{"formula": "monoclinic Ca2MgZn2Cd4O9", "sg": "P21/m", "xc": "ML-r2SCAN", "ε∞": 4.59}
{"formula": "monoclinic Sr2Zr3O8", "sg": "C2/m", "xc": "ML-r2SCAN", "ε∞": 3.67}
{"formula": "monoclinic AlIrF6", "sg": "Cc", "xc": "ML-r2SCAN+U and HSE06", "ε∞": 2.46}
{"formula": "tetragonal RaAu2F8", "sg": "I-4", "xc": "ML-HSE06", "ε∞": 2.41}
{"formula": "orthorhombic Ba3SnGe3Se", "sg": "Fmm2", "xc": "ML-r2SCAN", "clamped-ion permittivity ε∞ computed with the r2SCAN functional": 10.4}
{"formula": "orthorhombic Zn3TeO6", "sg": "Pna21", "xc": "ML-PBEsol+U", "ε∞": 4.49}
{"formula": "tetragonal Cd4SiSnO8", "sg": "P-42m", "xc": "ML-r2SCANh", "ε∞": 3.72}
{"formula": "(B4P5H20)(BF4)", "sg": "P-1", "xc": "ML-r2SCAN", "ε∞": 2.36}
{"formula": "H2WF8", "sg": "C2/m", "xc": "ML-HSE06", "ε∞": 2.07}
{"formula": "orthorhombic Li3YSe3", "sg": "Pmm2", "xc": "ML-HSE06", "ε∞": 4.92}
{"formula": "tetragonal Ag3Ga3SiTe8", "sg": "P-4", "xc": "ML-r2SCAN and r2SCAN+rVV10", "ε∞": 9.5}
{"formula": "orthorhombic CuAsS2", "sg": "Pnma", "xc": "ML-HSE06", "ε∞": 10.3}